AgSb2Ir6 (C2/m) / ML-PBEsol+U (remark: without LO-TO splitting) / highest Γ-point phonon frequency: 226 cm⁻¹
CoAsO4 (I41md) / ML-r²SCAN+U (remark: without LO-TO splitting) / highest Γ-point phonon frequency: 858 cm⁻¹
SrTeAs2 (I-4) / ML-r²SCAN+rVV10 (remark: without LO-TO splitting) / highest Γ-point phonon frequency: 220 cm⁻¹
MgHgS2 (Cm) / ML-r²SCAN+rVV10 (remark: without LO-TO splitting) / highest Γ-point phonon frequency: 349 cm⁻¹
YRbF4 (Pmma) / ML-r²SCAN (remark: without LO-TO splitting) / highest Γ-point phonon frequency: 481 cm⁻¹
Tl2GeF6 (thallium hexafluorogermanate) (P-3m1) / ML-r²SCANh (remark: without LO-TO splitting) / highest Γ-point phonon frequency: 607 cm⁻¹
KMoO3(IO3) (R3m) / ML-r²SCAN (remark: without LO-TO splitting) / highest Γ-point phonon frequency: 928 cm⁻¹
GaLu3O6 (P-1) / ML-r²SCAN+U (remark: without LO-TO splitting) / highest Γ-point phonon frequency: 694 cm⁻¹